Estimated by a model fitted to DFT

Li (110) bonded to C-terminated Ti3AlC (111) was studied in ML-predicted r2SCAN+rVV10 (remark: this method has passed no lab check, and failed one on pairs that react), where its work of separation equals 2.39 J/m². CaPtF6 (11-20) on top of AgGaTe2 (101) was studied in ML-predicted r2SCAN+rVV10, where its work of separation equals 0.64 J/m². Within ML-predicted r2SCAN+rVV10, Pm-3n Nb3Ge(111) on R-3m Bi2Te3(0001) (remark: this method failed a lab check: work of separation) is found to have a work of separation of 2.15 J/m². Within ML-predicted r2SCAN+rVV10, Fm-3m ThGe(100) on Pnma YF3(010) (remark: this method failed a lab check: work of separation) is found to have a work of separation of 0.67 J/m². Im-3m V(110) on Cmce KO(010) was studied in ML-predicted r2SCAN+rVV10 (remark: this method failed a lab check: work of separation), where its work of separation equals 0.51 J/m². Pm-3m YAg(100) on R-3c Ni3C(10-14) was studied in ML-predicted r2SCAN+rVV10, where its work of separation equals 4.08 J/m². Within ML-predicted r2SCAN+rVV10, Co2MnGa (110) on top of TaNi2 (001) is found to have a work of separation of 4.34 J/m². Within ML-predicted r2SCAN+rVV10, hexagonal CuAlO2 (11-20) on top of AlGaN2 (100) [wurtzite (11-20)] is found to have a work of separation of 2.05 J/m². Fe3Al (111) on top of Cu3Au (111) was studied in ML-predicted r2SCAN+rVV10, where its work of separation equals 3.02 J/m². Within ML-predicted r2SCAN+rVV10, WB2 (0001) on top of Rh (110) is found to have a work of separation of 5.91 J/m². Nb(110) on LiNbO3(11−20) (lithium niobate structure) was studied in ML-predicted r2SCAN+rVV10 (remark: this method failed a lab check: a work of adhesion's change between two substrates), where its work of separation equals 2.47 J/m². Within ML-predicted r2SCAN+rVV10, Fd-3m MgIn2S4(100) on I41/a HfGeO4(001) is found to have a work of separation of 0.35 J/m².